Estimates, from a fitted model

ML-estimated Debye characteristic temperature [K]:
La-Ni-Sn compound La3Ni4Sn13 | 240
La5Sc3Si12Sr3 | 370
Ti3CuBr12Cl2 | 120
magnesium lanthanum palladium antimonide Mg0.9La0.1Pd1.25Sb | 260
Mo5P1.77B1.23 (space group I4/mcm) | 490
VSO | 400
Ta-In-Sn compound Ta5InSn2 | 250
Fe3P3HgO13 | 450
titanium nickel boride Ti3Ni5B2 | 510
Li8SiS6 | 450
La-Ta-Os compound LaTaOs | 190
tin tungsten oxide Sn4W2O (space group Fd-3m) | 240
TaSe2Mn | 210
Mn2.15Ir5B1.98Yb0.02 | 290
magnesium telluride Mg2Te | 250
Pb-Bi-Ni compound Pb1.77Bi0.23Ni | 170
Cs-Cu-Bi compound Cs2CuBi2 | 110
SmB2Pd2C | 370
Ba-Pt-Zr compound BaPt2Zr2 (space group P21/m) | 180
YKAs1.9P0.1 | 240
YScCu4 | 290
platinum phosphide PtP (space group Pnma) | 270
Ti-Ni-Sn compound Ti1.2Ni2Sn1.8 | 340
Ag(PtSe)2 | 180
praseodymium rhodium silicide PrRhSi | 230
Pt-Cu compound Pt3Cu | 280
barium cobalt antimonide BaCo2Sb2 | 250
PtSb0.7Sn1.3 (space group Pnnm) | 230
Rb4Zn10BAs9 | 230
chromium ruthenium phosphide CrRu4P12 | 560
La2CoIr0.17Ti0.83O6 (space group P21/c) | 420
Mg(Sb3Ru)4 | 270